Values estimated by a neural network for real and hypothetical materials (not simulated directly)

## amorphous Nb0.8Hf0.2O2.4 on monolayer MoS2
ML-r2SCAN with hybrid band edges results
remark: a learned potential made the glass; this method failed a lab check
electron tunneling barrier: 0.58 eV

## junction between Zn₀.₈₁₂₅Cd₀.₁₈₇₅S₀.₇₅Se₀.₂₅ and GaAs₀.₄₃₇₅P₀.₅₆₂₅, strained to GaAs (001)
ML-HSE06 with spin–orbit coupling results
remark: this method failed a lab check
conduction band offset (GaAs₀.₄₃₇₅P₀.₅₆₂₅ relative to Zn₀.₈₁₂₅Cd₀.₁₈₇₅S₀.₇₅Se₀.₂₅): 0.27 eV

## Rb₂MnSnO₄ (Pc, No. 7)
ML-r2SCAN, with HSE06's ε∞ results
static dielectric constant: 8.1

## (001) Y₄ScGeS₄ surface (I4/m, No. 87)
ML-r2SCAN+D4 results
γ_surf: 0.78 J m-2

## Ba2Te (R-3m)
ML-DFT-r2SCAN results
shear modulus: 6.5 GPa

## Ba2NiWO6 (Fm-3m)
ML-PBEsol+U results
optical dielectric constant: 5.12

## ScGa/Si(100) metal-semiconductor junction, with Bi segregation
ML-r2SCAN with HSE06 band edges results
remark: this method failed a lab check
Φ_Bn: 0.17 eV

## B in Ti at 450 K
ML-DFT-r2SCAN results
Gibbs free energy of grain boundary segregation: -0.44 eV

## Co(101̄0)/Bi₂Te₃ monolayer junction
ML-r2SCAN+rVV10 with HSE06 band edges results
remark: this method failed a lab check
Φ_Bn: -0.70 eV

## a-Si₂₅B₁₂.₃O₅₀.₇N₁₁.₉
ML-r2SCAN+rVV10 results
remark: a learned potential made the glass
mass density ρ_m: 2.20 g cm⁻³

## Sc2Cu6P5 (I4/mmm), (105) surface
ML-DFT-r2SCAN results
γ_surf: 0.74 J m-2

## Zr₄AlSi (I422, No. 97), Zr_Al + Al_Zr antisite pair, charge: 0
ML-DFT-r2SCAN results
close anti-site pair energy: 2.25 eV

## (010) AlTeAt surface (Pnma, No. 62)
ML-r2SCAN+rVV10 results
IP: 5.70 eV

## Zr₂TaAlC₂ (P6₃/mmc, No. 194)
ML-DFT-r2SCAN results
plasma energy ħω_p: 3.56 eV

## Cs2AgTaS4 (Fddd)
ML-DFT-r2SCAN results
bulk modulus: 15.4 GPa

## VSe₂/WSe₂ monolayer junction
ML-r2SCAN+rVV10 with HSE06 band edges results
remark: this method failed a lab check
Φ_Bn: 1.56 eV

## Ba₂RuGe₃ (P6̄2m, No. 189)
ML-r2SCAN+rVV10 results
estimated band gap: 0.00 eV

## film of InP(100) (F4̄3m) on KAgO(101) (I4/mmm)
ML-r2SCAN+rVV10 with HSE06 band edges results
valence band offset (InP relative to KAgO): 1.34 eV

## CdTeS₃ (P2₁/c, No. 14), migration of the cadmium vacancy, ion charge: 2, path: the easiest
ML-HSE06 on a learned potential's paths results
diffusion barrier: 0.88 eV

## K₂Na₂ZnAs₂ (R3̄m, No. 166)
ML-DFT-r2SCAN results
shear modulus: 8.9 GPa

## junction between La₀.₅Bi₀.₅ScO₃ and CaSn₀.₅Ge₀.₅O₃, strained to LSAT (001)
an ML model of a dielectric-dependent hybrid with spin–orbit coupling results
remark: this method failed a lab check
conduction band offset (CaSn₀.₅Ge₀.₅O₃ relative to La₀.₅Bi₀.₅ScO₃): -0.54 eV

## Sc in Ni at 500 K
ML-DFT-r2SCAN results
Gibbs free energy of grain boundary segregation: -0.96 eV

## Ba₃SiO₅ (P1, No. 1)
ML-DFT-r2SCAN results
α_V/3 at 300 K: 12.7 ppm/°C

## amorphous gallium indium sodium oxide (Ga₀.₄₇In₀.₄₂Na₀.₁₁O₁.₃₉)
ML-r2SCAN+rVV10 results
remark: a learned potential made the glass
mass density ρ_m: 5.78 g cm⁻³